ML-DFT (r2SCAN) predicts that rhombohedral ZnRh₅La₂P₂ (R32) has an ε2^inter(0.75 eV) of 37.8.
ML-DFT (r2SCAN) gives Sr3Ga3Mg8 (Immm) an ε2^inter(0.75 eV) of 57.
ML-DFT (r2SCAN) gives BaCu6Sn (I4/mmm) an ε2^inter(0.75 eV) of 53.
ML-DFT (r2SCAN) gives CaCs2Ge2 (P4/nmm) an ε2^inter(0.75 eV) of 6.1.
ML-DFT (r2SCAN) gives tetragonal NiRhLa₃ (P4/mbm) an ε2^inter(0.75 eV) of 52.
ML-DFT (r2SCAN) gives Sn2AgGa7 (P4mm) an ε2^inter(0.75 eV) of 112.
ML-DFT (r2SCAN) predicts that HfMn6Ga6 (Imm2) has an ε2^inter(0.75 eV) of 52.
ML-DFT (r2SCAN) predicts that rhombohedral Zn₄GaLa₅ (R-3m) has an ε2^inter(0.75 eV) of 28.6.
ML-DFT (r2SCAN) gives orthorhombic InPtZrSc (Amm2) an ε2^inter(0.75 eV) of 37.7.
ML-DFT (r2SCAN) gives orthorhombic Ni₈Te₂PdPt₅ (Pmmm) an ε2^inter(0.75 eV) of 65.
ML-DFT (r2SCAN) predicts that orthorhombic Ga₂Mg₄Ca (Cmmm) has an ε2^inter(0.75 eV) of 31.5.
ML-r2SCAN+rVV10 predicts that tetragonal ZnInBa₄ (P4/mmm) has an ε2^inter(0.75 eV) of 32.5.
ML-DFT (r2SCAN) gives tetragonal IrCo₂Nb₃ (P4/mmm) an ε2^inter(0.75 eV) of 50.3.
ML-DFT (r2SCAN) gives Ba3AgGa4 (Pmmn) an ε2^inter(0.75 eV) of 22.6.
ML-DFT (r2SCAN) gives Ti7WCu8P12 (Pm) an ε2^inter(0.75 eV) of 36.9.
ML-DFT (r2SCAN) gives NaYZn17 (R3m) an ε2^inter(0.75 eV) of 80.
ML-DFT (r2SCAN) predicts that Sr2Mg15Ga2 (R-3m) has an ε2^inter(0.75 eV) of 83.
ML-DFT (r2SCAN) predicts that hexagonal Y₈Te (P-62m) has an ε2^inter(0.75 eV) of 30.9.
ML-DFT (r2SCAN) predicts that orthorhombic CoY₄Si₃ (Pmm2) has an ε2^inter(0.75 eV) of 33.2.
ML-r2SCAN+rVV10 gives ZnSn2As2 (R-3m) an ε2^inter(0.75 eV) of 18.2.
ML-DFT (r2SCAN) predicts that Ti2Cr2In (C2/m) has an ε2^inter(0.75 eV) of 32.0.
ML-r2SCAN+rVV10 predicts that tetragonal Y₅La₂Te₅AsSe (I4mm) has an ε2^inter(0.75 eV) of 19.8.
ML-DFT (r2SCAN) gives orthorhombic HgYb (Cmcm) an ε2^inter(0.75 eV) of 65.
ML-DFT (r2SCAN) gives rhombohedral AgCu₂PdPr₄ (R-3m) an ε2^inter(0.75 eV) of 35.3.